Machine-learning estimates, not calculations

compound  symmetry  case  functional  result
monoclinic HfO$_2$  -  O$_\text{Hf}$–Y$_\text{Hf}$  ML-HSE06  pair binding energy (positive = bound) for Fermi level at the host's own trapped hole's level 0.8 eV
zinc-blende SiGe  -  Al$_\text{Ge}$–Sc$_\text{Ge}$, ordered arrangement of the alloy atoms  ML-predicted HSE06  pair binding energy (positive = bound) for (Al$_\text{Ge}$–Sc$_\text{Ge}$)$^{×}$ formed from Al$_\text{Ge}$′ + Sc$_\text{Ge}$′ + 2 h⁺ 0.05 eV
monoclinic ZrO2  P21/c  Ca on Zr's site next to Lu on Zr's site  surrogate HSE06  pair binding energy (positive = bound) for (Ca$_\text{Zr}$–Lu$_\text{Zr}$)′ formed from Ca$_\text{Zr}^{×}$ + Lu$_\text{Zr}$′ 0.43 eV
4H-SiC  P63mc  vacancy of Si next to interstitial Fe  ML-estimated HSE06  pair binding energy (positive = bound) for (v$_\text{Si}$–Fe$_\text{i}$)′ formed from v$_\text{Si}$′ + Fe$_\text{i}^{×}$ 3.59 eV